Rough figures, taken from calculations and perturbed at random

Task: estimate the approximate HSE result for substitutional S on the O site next to the O self-interstitial in m-HfO2 (remark: S_O–O_i(0) has rearranged away from the named sites).
Answer: transition level above valence band (0/-2) 3.19 eV